- 4H-SiC channel with an amorphous Si₀.₇Al₀.₃N₁.₂₃ dielectric: ML-r²SCAN with hybrid band edges (remark: a learned potential made the glass; this method failed a lab check) electron barrier height 1.11 eV
- amorphous Zr0.8Hf0.2O1.22N0.52 on monolayer MoS2: ML-r²SCAN with hybrid band edges (remark: a learned potential made the glass; this method failed a lab check) electron barrier height 1.51 eV
- amorphous Sc0.7Ge0.3O1N0.43 on GaN: ML-r²SCAN with hybrid band edges (remark: a learned potential made the glass; this method failed a lab check) electron barrier height 1.27 eV
- 1L-MoTe₂ channel with an amorphous B₀.₈La₀.₂O₁.₅ dielectric: ML-r²SCAN with hybrid band edges (remark: a learned potential made the glass; this method failed a lab check) electron barrier height 2.81 eV
- GaN channel with an amorphous Al₀.₇Sr₀.₃O₁.₃₅ dielectric: ML-r²SCAN with hybrid band edges (remark: a learned potential made the glass; this method failed a lab check) electron barrier height 2.25 eV
- InGaAs₂ channel with an amorphous TbNdS₃ dielectric: ML-r²SCAN with hybrid band edges (remark: a learned potential made the glass; this method failed a lab check; 4f levels left out) electron barrier height 1.66 eV
- amorphous NbPO5 on 4H-SiC: ML-r²SCAN with hybrid band edges (remark: a learned potential made the glass; this method failed a lab check) electron barrier height 0.97 eV
- 4H-SiC channel with an amorphous Dy₀.₇Ga₀.₃O₁.₅ dielectric: ML-r²SCAN with hybrid band edges (remark: a learned potential made the glass; this method failed a lab check; 4f levels left out) electron barrier height -0.18 eV